Values estimated by a neural network for possibly hypothetical materials.

ML-r2SCAN+rVV10 run on Fm3̄m LiBr(110)/F4̄3m TiCoSb(110) interface (remark: this method failed a lab check) finished: interfacial work of separation = 1.1 J/m²
ML-HSE06 run on FeLaO₄ (space group P2₁/c), (011) surface, from the bulk band edges finished: valence band maximum below the vacuum level = 7.2 eV
ML-HSE06 + spin-orbit coupling run on In0.125Al0.875As0.5625P0.4375/In0.375Al0.5Ga0.125P on GaAs(110) (remark: this method failed a lab check) finished: valence-band offset (first layer minus the second layer) = 0.1 eV
an ML model of a dielectric-dependent hybrid + spin-orbit coupling run on β-Ga₁.₅In₀.₅O₃/β-In₀.₂₅Al₀.₇₅GaO₃ interface, strained to β-AlIn₀.₂₅Ga₀.₇₅O₃ (2̄01) (remark: this method failed a lab check) finished: conduction-band offset (second layer minus the first layer) = 0.7 eV